Estimated by a model fitted to DFT

Fm-3m TaC(100) on Pm-3m TiTc(110) | surrogate r2SCAN+rVV10 | work of separation 3.84 J/m^2
hexagonal NbN(10-10) deposited on Li3NbO4(100) | surrogate r2SCAN+rVV10 (remark: this method failed a lab check: work of separation) | work of separation 1.72 J/m^2
TiC(100) deposited on PrOI(001) | surrogate r2SCAN+rVV10 (remark: this method failed a lab check: work of separation) | work of separation 0.27 J/m^2
cubic LaAlO3(110) deposited on rhombohedral GeTe(11-20) | surrogate r2SCAN+rVV10 | work of separation 0.47 J/m^2
NdS(100) deposited on MoP(0001) | surrogate r2SCAN+rVV10 | work of separation 2.57 J/m^2
Nb3Au(100) deposited on Zr3GeO8(001) | surrogate r2SCAN+rVV10 (remark: this method failed a lab check: work of separation) | work of separation 2.27 J/m^2
P-3m1 PtSe2(0001) on P-3m1 CaO2H2(0001) | surrogate r2SCAN+rVV10 (remark: this method failed a lab check: work of separation) | work of separation 0.33 J/m^2
PtSi(100) deposited on InAs(100) | surrogate r2SCAN+rVV10 (remark: this method failed a lab check: work of separation) | work of separation 1.7 J/m^2
PdHg(101) deposited on RbLuS2(10-11) | surrogate r2SCAN+rVV10 (remark: this method failed a lab check: work of separation) | work of separation 0.48 J/m^2
Be(0001) on WSi2(001) (molybdenum disilicide structure) | surrogate r2SCAN+rVV10 (remark: this method has passed no lab check, and failed one on pairs that react) | work of separation 2.46 J/m^2
Mo5Si3(110) deposited on CdO(100) | surrogate r2SCAN+rVV10 (remark: this method failed a lab check: work of separation) | work of separation 2.41 J/m^2
Nb2Se3(10-1) deposited on HfB12(100) | surrogate r2SCAN+rVV10 | work of separation 1.03 J/m^2